| Formula | Space group | Method | Young's modulus [GPa] |
|---|---|---|---|
| hexagonal YAuO2 | P63/mmc | ML-r2SCAN meta-GGA | 82 |